Machine-learning estimates (not simulated directly)

We ran ML-r²SCAN on CaRu₂B₂C (I4/mmm, tetragonal) and found that its elastic constant (C44) is 48 GPa.

When Sr₁₃Mg₉Zn₃Ge₃Rh₉ (Pmm2, orthorhombic) is calculated with ML-r²SCAN, the elastic constant (C44) is 22 GPa.

When Na₂Cu₃AuAs₄ (P4̄m2, tetragonal) is calculated with ML-r²SCAN, the elastic constant (C44) is 22 GPa.

We ran ML-r²SCAN on Pd₄AgZn₅ (Pmmn, orthorhombic) and found that its elastic constant (C44) is 62 GPa.